Surrogate-model predictions

| Compound | Method | Remark | Work of separation W_sep [J/m^2] |
|---|---|---|---|
| Pm-3m HoHg(110) on Pm-3m TiIr3(111) | ML-r2SCAN+rVV10 | - | 3.4 |
| Pbcm PbO (100)/I4/mmm KAgO (101) | ML-r2SCAN+rVV10 | - | 0.4 |
| Pmmn CuTe (001)/Pnma PtSi (011) | ML-r2SCAN+rVV10 | - | 0.6 |
| Fm-3m Au (111)/Fm-3m HfC (100) | ML-r2SCAN+rVV10 | - | 1.8 |
| Fd-3m YPt2(100) on Cmmm CdUO4(010) | ML-r2SCAN+rVV10 | this method failed a lab check: work of separation | 2.3 |
| P6/mmm NdGa2 (10-12)/Fm-3m SrS (100) | ML-r2SCAN+rVV10 | this method failed a lab check: work of separation | 1 |
| I-4 Ti3Ge(101) on Pm-3m SrTl(111) | ML-r2SCAN+rVV10 | - | 1.9 |
| I-42d CdGeAs2 (110)/Pbam Bi2Al4O9 (100) | ML-r2SCAN+rVV10 | - | 0.7 |
| Pm-3m YB6 (111)/I4_1/amd BaCu2O2 (100) | ML-r2SCAN+rVV10 | this method failed a lab check: work of separation | 1.3 |
| Pd(001) on B-ended YB2(0001) (aluminium diboride structure) | ML-r2SCAN+rVV10 | this method has passed no lab check, and failed one on pairs that react | 5.1 |
| interface between Ni (111) and CdF2 (111) | ML-r2SCAN+rVV10 | this method failed a lab check: a work of adhesion's change between two substrates | 0.9 |
| P4/mmm FePt (101)/Fm-3m Pt (111) | ML-r2SCAN+rVV10 | - | 4.6 |
| Pnma NaMgF3 (010)/Fm-3m Cs2TeBr6 (100) | ML-r2SCAN+rVV10 | - | 0.2 |
| Fm-3m Rh2P (100)/I4_1/amd WB (112) | ML-r2SCAN+rVV10 | - | 4.9 |
| interface between Pb (111) and C54-structured TiSi2 (010) | ML-r2SCAN+rVV10 | this method has passed no lab check, and failed one on pairs that react | 1.3 |
| R-3m NaYS2 (10-14)/P4/nmm LaCuOS (102) | ML-r2SCAN+rVV10 | - | 1.1 |